Task: estimate the ML-r²SCAN result for CuRh2Se4 [Fd-3m].
Answer: electron-phonon resistivity at 300 K 201 μΩ·cm

Q: What does ML-PBEsol give for cubic Ti₃In₂ [Fm3̄m]?
A: The electron-phonon resistivity at 300 K is 110 μΩ·cm.

Q: What does ML-r²SCAN give for orthorhombic Ca₃Cu₄Si₄ [Immm]?
A: The electron-phonon resistivity at 300 K is 19.4 μΩ·cm.

Task: estimate the ML-r²SCAN result for Y3NbCo8 [R3m].
Answer: electron-phonon resistivity at 300 K 69 μΩ·cm

Task: estimate the ML-PBEsol with spin–orbit coupling result for hexagonal Zr₂InC [P6₃/mmc].
Answer: electron-phonon resistivity at 300 K 15.0 μΩ·cm

Q: What does ML-PBEsol give for orthorhombic Li₂TaO₃ [Immm]?
A: The electron-phonon resistivity at 300 K is 29.3 μΩ·cm.

Task: estimate the ML-PBEsol result for tetragonal chromium heminitride [P4₂/mnm].
Answer: electron-phonon resistivity at 300 K 58 μΩ·cm

Task: estimate the ML-r²SCAN result for tetragonal ordered Mg₀.₅Hg₀.₅In [P4/mmm].
Answer: electron-phonon resistivity at 300 K 10.0 μΩ·cm

Q: What does ML-PBEsol give for monoclinic RhPdSn₆ [C2/m]?
A: The electron-phonon resistivity at 300 K is 38.7 μΩ·cm.

Q: What does ML-r²SCAN give for monoclinic Ca₄InGeN₂ [Cm]?
A: The electron-phonon resistivity at 300 K is 54 μΩ·cm.

Task: estimate the ML-PBEsol result for tetragonal Ti₄MnVC₄N₂ [I4/m].
Answer: electron-phonon resistivity at 300 K 50 μΩ·cm

Task: estimate the ML-r²SCAN result for tetragonal Y₂Pd₂In [P4/mbm].
Answer: electron-phonon resistivity at 300 K 34.5 μΩ·cm

Task: estimate the ML-PBEsol with spin–orbit coupling result for hexagonal Hf₃Cu₄Si₂ [P6̄2m].
Answer: electron-phonon resistivity at 300 K 62 μΩ·cm

Q: What does ML-r²SCAN give for rhombohedral MgCu₂Ag [R3̄]?
A: The electron-phonon resistivity at 300 K is 3.79 μΩ·cm.

Q: What does ML-r²SCAN give for monoclinic CoPtGe [P2₁/m]?
A: The electron-phonon resistivity at 300 K is 25.6 μΩ·cm.

Q: What does ML-PBEsol give for monoclinic Ba₃Rh₂In₂ [C2/m]?
A: The electron-phonon resistivity at 300 K is 90 μΩ·cm.

Q: What does ML-r²SCAN give for hexagonal Fr₂KAg₉F₆ [P6/mmm]?
A: The electron-phonon resistivity at 300 K is 20.7 μΩ·cm.

Task: estimate the ML-PBEsol result for Y3Mg3PtCuGa [P-6].
Answer: electron-phonon resistivity at 300 K 43.9 μΩ·cm

Task: estimate the ML-r²SCAN result for monoclinic Fe₃Co [P2/m].
Answer: electron-phonon resistivity at 300 K 5.1 μΩ·cm

Q: What does ML-r²SCAN give for hexagonal Zr₄SnC₃ [P6₃/mmc]?
A: The electron-phonon resistivity at 300 K is 19.8 μΩ·cm.

Task: estimate the ML-r²SCAN result for LuAg4 [I4/m].
Answer: electron-phonon resistivity at 300 K 8.4 μΩ·cm

Q: What does ML-r²SCAN give for trigonal Zn₃S₂ [P3m1]?
A: The electron-phonon resistivity at 300 K is 48 μΩ·cm.

Task: estimate the ML-r²SCAN result for trigonal TaNiB [P3̄m1].
Answer: electron-phonon resistivity at 300 K 48 μΩ·cm

Q: What does ML-r²SCAN give for ZnCu8 [Fm-3m]?
A: The electron-phonon resistivity at 300 K is 2.63 μΩ·cm.